Surrogate-model predictions (not calculations)

Compound; Symmetry; Theory; Static εr
Cu3Gd2O6; P21; ML-DFT-HSE06; 15
Ta7NdO19; P-6c2; ML-r2SCANh; 36
Cu4V4Se7S7; P-1; ML-PBEsol+U; 11
In2Ca3N4; Pnna; ML-DFT-r2SCAN; 20